At the ML-r2SCAN+D3 level, arsenic-tellurium glass (11 at.% As and 89 at.% Te) (remark: a learned potential made the glass) shows a formation energy of 0.1 eV/atom.
At the ML-r2SCAN+rVV10 level, Ti₂O₃(0001) [R-3c] grown on Rb₂P₃(111) [Fmmm] (remark: this method failed a lab check) shows a work of separation of 1.1 J/m².
At the ML-r2SCAN level, the neutral V_B defect in Nb₂Cu₂B [C2/m, #12] (B-rich) shows a defect formation energy of 2.4 eV.
At the ML-r2SCAN level, YScMg₂Cu₄ [R-3m, #166] shows a bulk modulus of 77 GPa.